Machine-learning estimates, not calculations

TaB2(10-11) [P6/mmm] on a Bi2GeTe4(0001) [R-3m] substrate | ML-predicted r2SCAN+rVV10 (remark: this method failed a lab check: work of separation) | work of separation 0.69 J/m²
BaPd(010) [Cmcm] on a NbTe2(20-1) [C2/m] substrate | ML-predicted r2SCAN+rVV10 | work of separation 1.1 J/m²
Fm-3m Ag(110) on Ia-3 Sc2O3(110) | ML-predicted r2SCAN+rVV10 (remark: this method failed a lab check: work of separation) | work of separation 0.91 J/m²
PtIn2(111) [Fm-3m] on a PrH2(110) [Fm-3m] substrate | ML-predicted r2SCAN+rVV10 | work of separation 1.47 J/m²